Machine-learning estimates, not calculations

ML-predicted HSE06 hybrid DFT run on zinc-blende GaAs (space group F-43m), Fe on Ga's site next to interstitial Cr finished: binding energy of the complex (neutral pair from neutral constituents, > 0 is attractive) = 1.27 eV
ML-HSE06 hybrid DFT run on α-quartz SiO2 (space group P3221), F on O's site next to interstitial Li finished: binding energy of the complex (F_O¹⁺ + Liᵢ¹⁺ ⇌ (F_O–Liᵢ)²⁺, > 0 is attractive) = -1.11 eV
ML-estimated HSE06 hybrid DFT run on A-type lanthanum(III) oxide, C_La-Kᵢ associate finished: binding energy of the complex (C_La⁴⁺ + Kᵢ¹⁺ ⇌ (C_La–Kᵢ)⁵⁺, > 0 is attractive) = 0.3 eV
surrogate HSE06 hybrid DFT run on cassiterite (stannic oxide), Cd_Sn-Nb_Sn associate finished: binding energy of the complex (Fermi energy at the valence band edge, > 0 is attractive) = 0.17 eV
surrogate HSE06 hybrid DFT run on 2H-tungsten(IV) selenide, Ti_W-Beᵢ associate finished: binding energy of the complex (neutral pair from neutral constituents, > 0 is attractive) = 3.26 eV
ML-estimated HSE06 hybrid DFT run on diamond cubic elemental silicon (space group Fd3̄m, #227), Te_Si-Naᵢ associate finished: binding energy of the complex (Fermi energy at the valence band edge, > 0 is attractive) = -0.74 eV
ML-HSE06 hybrid DFT run on polar orthorhombic hafnium dioxide (space group Pca2₁, #29), Si_Hf-Feᵢ associate finished: binding energy of the complex (neutral pair from neutral constituents, > 0 is attractive) = 1.05 eV
ML-predicted HSE06 hybrid DFT run on zinc-blende SiGe (space group F-43m), F on Si's site next to Sb on Si's site, an ordered alloy finished: binding energy of the complex (F_Si¹⁻ + Sb_Si¹⁺ + e⁻ ⇌ (F_Si–Sb_Si)¹⁻, > 0 is attractive) = 0.94 eV